# ML estimates for materials that may not exist (not simulated directly)

With ML-DFT-r2SCAN, we obtain for amorphous Zn50Si27Sn23 oxide (remark: a learned potential made the glass) a zero-frequency dielectric constant of 11. With ML-DFT-r2SCAN, we obtain for Hf₀.₄₂Zr₀.₃₆Si₀.₁₃Y₀.₀₉O₁.₉₅₅ glass (remark: a learned potential made the glass) a zero-frequency dielectric constant of 18. With ML-DFT-r2SCAN, we obtain for amorphous Hf56Ti44 oxynitride with 30% N (remark: a learned potential made the glass) a zero-frequency dielectric constant of 27. With ML-DFT-r2SCAN, we obtain for Sn₀.₄₉Zn₀.₂₇La₀.₂₄O₁.₆₁ glass (remark: a learned potential made the glass) a zero-frequency dielectric constant of 17.